| crystal | space group | method | highest Γ-point LO phonon wavenumber [cm⁻¹] |
|---|---|---|---|
| cubic RhAsSe | P213, No. 198 | ML-DFT-r2SCAN | 295 |